O4 Sb1 Tm1 / ML-estimated highest phonon frequency / 816 cm⁻¹
Fe0.92Co0.08As2 (Pnnm) / ML-estimated phonon thermal conductivity / 18.6 W/(m K)